Q: What does ML-r²SCAN give for Cr2MnSe6 (P-1, #2)?
A: The electrical resistivity at 300 K is 128 micro-ohm cm.

Task: estimate the ML-r²SCAN result for CrHfGe (Pnma, #62).
Answer: electrical resistivity at 300 K 60 micro-ohm cm

Task: estimate the ML-GGA-PBEsol result for Sc2TlC (P63/mmc).
Answer: electrical resistivity at 300 K 20 micro-ohm cm

Task: estimate the ML-GGA-PBEsol result for PtGa4BeLa4 (Pm-3m, #221).
Answer: electrical resistivity at 300 K 95 micro-ohm cm